None of the values below was calculated or measured; each is a machine-learned estimate of what the named method would yield. Some random noise has been added.

Estimated sequential binding energy (energy with which the preformed neutral cluster holds one further neutral interstitial) for the vacancy-dopant cluster N4V in Ge (germanium) with an extra F atom between lattice sites attached (ML-HSE06 hybrid DFT): 1.18 eV.
ML-HSE06 hybrid DFT overall cluster binding energy (all species neutral, positive when more stable than the fully separated parts) for a monovacancy with two B and one Ga substituted in its first shell in Ge: 0.9 eV.
The binding energy (positive if they attract) (between neutral defects) obtained with ML-HSE06 hybrid DFT for a substitutional bromine atom next to a molybdenum interstitial defect in Si-I is 1.5 eV.
Method: ML-HSE06 hybrid DFT; property: binding energy Eb (energy released on pairing) for neutral pair from neutral constituents; structure: the Sb_{Si}–Pdᵢ pair in Si-I; value: 0.57 eV.
Based on ML-HSE06 hybrid DFT, the pairing energy (neutral pair from neutral constituents, positive = bound) for the Zn-As pair (Zn_i–As_Ge) in Ge is estimated at 0.4 eV.
The Eb (positive means attraction) for neutral pair from neutral constituents obtained with ML-HSE06 hybrid DFT for a pair made of Nb at an interstitial site and Zr at an interstitial site in diamond cubic silicon (Fd-3m) is 1.3 eV.
